Estimates, from a fitted model

Columns: ML-estimated longitudinal acoustic velocity [km/s]; ML-estimated formation enthalpy [eV/atom]; ML-estimated atomic volume [Å³]; ML-estimated total thermal conductivity [W/(m K)]; ML-estimated bulk modulus B [GPa]
BrCl3 | 2.4 -0.15 28.9 1.06 7.0
Be3P2 | 9 -0.49 12.79 19.6 98
SrAl3Cl11 | 3.3 -2.04 28.3 0.79 13.5
Y2AlH9 | 6.6 -0.43 9.18 4.09 67
AsF3 | 2.6 -2.19 16.48 1.29 9.1
Ti2BO | 9 -1.88 10.41 31.8 217
NaCaBr3 | 3.2 -2.16 30.2 0.87 19.8
Ta4V2Se13S2 | 3.2 -0.79 21.8 1.40 41.2
GeSbTe3 | 2.8 -0.13 31.3 0.69 35.5
Zn2.99Fe0.01As2 | 4.3 -0.25 20.4 2.75 65
Ag2O0.97Te0.03 | 3.4 -0.16 17.32 1.79 76
Ca2.42Gd1.58Bi3 | 3.3 -1.01 31.5 1.63 43.6
NbBr3O | 2.6 -1.53 26.7 0.88 16.1
Ti3ZnBaN | 5.3 -0.71 18.34 2.09 91
Mg1.92Zn0.08Bi0.01Si0.44Sn0.55 | 5.6 -0.24 23.6 2.84 47.6
KNaFeBiSe4 | 3.0 -0.77 27.8 0.83 27.1
Sc3SB | 7.3 -1.12 17.57 12.9 98
Mg3Sn2 | 4.4 -0.23 25.2 9.2 40.3
W0.96Ta0.04 | 5.1 -0.02 15.86 106 314